Surrogate-model predictions

estimated HSE06 gives Mn on Ga's site next to Re on Ga's site in wurtzite GaN (P63mc) an E_b (neutral defects, positive = bound) of 1.88 eV.
surrogate HSE06 predicts that a nearest-neighbor O_N–Ag_Si pair in beta-trisilicon tetranitride (P6₃/m) has an E_b (Ag_Si⁰ + O_N⁺ ⇌ (Ag_Si–O_N)⁺, positive = bound) of 1.25 eV.
estimated HSE06 gives a nearest-neighbor S_Si–B_Si pair in 3C-carborundum an E_b (neutral defects, positive = bound) of 2.4 eV.
ML-estimated HSE06 gives a vacancy of N next to interstitial Ni in wurtzite AlN (P63mc) an E_b (neutral defects, positive = bound) of 1.63 eV.